README: all listed values are machine-learned estimates of what the stated method would give and should not be cited as calculations or measurements. Some random noise has been added.

The entry for Ru at an interstitial site and one Br atom in place of a host Ge atom side by side in SiGe, ordered as zinc blende (the real alloy is random) (remark: all defects neutral) records the surrogate HSE06 pairwise binding energy as 2.1 eV.
Surrogate HSE06 puts the pair stabilization energy (energy saved by combining two neutral defects into a neutral complex) for a substitutional Mg atom and the Ru interstitial side by side in Si at about 2.09 eV.
Modelling a pair of adjacent defects in germanium comprising an interstitial vanadium atom and interstitial Cu with surrogate HSE06, one finds that the neutral-pair binding energy (positive when the pair is more stable than its separate neutral parts) is about 1.0 eV.
This section concerns a complex of one vacancy and four P on adjoining lattice sites in germanium after capturing Pd at an interstitial site, whose interstitial trapping energy (energy before capture minus energy after, neutral charge states throughout) in surrogate HSE06 is 3.3 eV.
